Estimates for ideal, clean interfaces

formula  functional  work of separation W_sep [J/m²]
Cu₃Au(100) (Pm3̄m)/Mg(0001) (P6₃/mmc) junction  ML-estimated r2SCAN+rVV10  2.55